Estimated by a model fitted to DFT

crystal & functional & remark & work of separation [J/m²] \\
\hline
rhombohedral CuGaO$_2$ (01-12)/triclinic Nb$_2$Se$_9$ (010) & estimated r²SCAN+rVV10 & - & 0.63 \\
hexagonal Zr$_5$Si$_3$ (10-10)/SnSe (100) (Pnma) & estimated r²SCAN+rVV10 & this method failed a lab check: work of separation & 2.37 \\
rhombohedral MnTiO$_3$ (01-12)/cubic Rb$_2$Se (110) & estimated r²SCAN+rVV10 & - & 0.6 \\
K (110) bonded to C54-structured TiSi$_2$ (001) & estimated r²SCAN+rVV10 & this method has passed no lab check, and failed one on pairs that react & 0.79 \\
P63/mmc Ru(0001) on Pmmn Cu3Sn(100) & estimated r²SCAN+rVV10 & - & 4.09 \\
tetragonal Cr$_5$B$_3$ (101)/face-centered cubic Pd (111) & estimated r²SCAN+rVV10 & - & 4.92 \\
hexagonal Ti$_2$AlC (0001)/cubic CoGa (110) & estimated r²SCAN+rVV10 & - & 4.48 \\
Pb (111) bonded to WB (110) & estimated r²SCAN+rVV10 & this method has passed no lab check, and failed one on pairs that react & 1.53 \\
tetragonal Nb$_4$N$_5$ (100)/NaCl-type TbN (100) & estimated r²SCAN+rVV10 & this method failed a lab check: work of separation & 2.34 \\
orthorhombic Pt$_2$Ge$_3$ (100)/face-centered cubic Pb (111) & estimated r²SCAN+rVV10 & - & 1.95 \\
tetragonal TiAlN$_2$ (001) [rock salt (100)]/trigonal CaCd$_2$P$_2$ (0001) & estimated r²SCAN+rVV10 & this method failed a lab check: work of separation & 1 \\
hexagonal FeSn (10-10)/rhombohedral TlSbTe$_2$ (0001) & estimated r²SCAN+rVV10 & this method failed a lab check: work of separation & 0.67 \\
P6/mmm LaCu2(10-11) on R-3m RbTbSe2(0001) & estimated r²SCAN+rVV10 & this method failed a lab check: work of separation & 0.42 \\
cubic SrTiO$_3$ (110)/antifluorite K$_2$Te (110) & estimated r²SCAN+rVV10 & - & 0.75 \\
P42/nmc ZrO2(001) on I4/mmm Sr2TiO4(001) & estimated r²SCAN+rVV10 & - & 0.55 \\
tetragonal InGaAs$_2$ (001) [zincblende (100)]/hexagonal YCuO$_2$ (11-22) & estimated r²SCAN+rVV10 & - & 1.06 \\